Approximate values from a learned model for known or invented materials (not simulated directly).

* amorphous Sb0.2Te0.2Se0.6: an ML model of a learned potential mass per unit volume 5.1 g/cc
* amorphous SiO2-Ta2O5-SrO (18.7 mol% SrO and 9.9 mol% Ta2O5, balance SiO2): an ML model of a learned potential mass per unit volume 3.6 g/cc
* amorphous Ge20S9Sb25Se46: an ML model of a learned potential mass per unit volume 4.7 g/cc
* amorphous Ga9S63Se23Si5: an ML model of a learned potential mass per unit volume 2.7 g/cc
* amorphous As17Ge7Sb29Se28Te19: an ML model of a learned potential mass per unit volume 5.3 g/cc
* amorphous Si0.8Y0.12Ti0.08OxNy (N/(N+O) = 0.08): an ML model of a learned potential mass per unit volume 2.7 g/cc
* amorphous Ga13Si14Te53S20: an ML model of a learned potential mass per unit volume 4.3 g/cc
* amorphous Si86La14 oxide: an ML model of a learned potential mass per unit volume 2.7 g/cc
* amorphous SrO-GeO2 (43 mol% GeO2, balance SrO): an ML model of a learned potential mass per unit volume 4.2 g/cc
* amorphous Si69La15Al16 oxynitride with 40% N: an ML model of a learned potential mass per unit volume 3.4 g/cc
* amorphous Sb12Si25Te63: an ML model of a learned potential mass per unit volume 4.7 g/cc
* amorphous As62Si38: an ML model of a learned potential mass per unit volume 3.9 g/cc
* amorphous Si0.82Sc0.11Mg0.07O1.875: an ML model of a learned potential mass per unit volume 2.3 g/cc
* amorphous Sc2O3/Al2O3-doped SiO2 (15.2 mol% Sc2O3 and 6.1 mol% Al2O3): an ML model of a learned potential mass per unit volume 2.6 g/cc
* amorphous Si0.38Mg0.34Ta0.28OxNy (N/(N+O) = 0.35): an ML model of a learned potential mass per unit volume 4.8 g/cc
* amorphous As19S36Se36Si9: an ML model of a learned potential mass per unit volume 3.1 g/cc